Crystal, Space group, Case, Functional, Result
CaSi4O9, P-6c2, "Ca migration by the vacancy mechanism, charge: 2, path: the easiest", ML-HSE06 on a learned potential's paths, migration barrier 2.00 eV
ZnScGaO4, "P2/m, No. 10", -, ML-r²SCAN, "κL (avg., isotopically pure, 300 K, r2SCAN-BTE) 11.3 W/(m·K)"